Estimated by a model fitted to DFT

1. Fm-3m Th(111) on Pm-3m ScPd3(111): ML-estimated r²SCAN+rVV10 interface separation energy 3.22 J/m²
2. antifluorite Rh2P(100) on a tetragonal Ca2ZnN2(001) substrate: ML-estimated r²SCAN+rVV10 (remark: this method failed a lab check: work of separation) interface separation energy 2.01 J/m²
3. hexagonal Ti(0001) on a trigonal La2O3(01-11) substrate: ML-estimated r²SCAN+rVV10 (remark: this method failed a lab check: work of separation) interface separation energy 1.84 J/m²
4. hexagonal Ti(0001) on a D03 LaMg3(100) substrate: ML-estimated r²SCAN+rVV10 interface separation energy 2.41 J/m²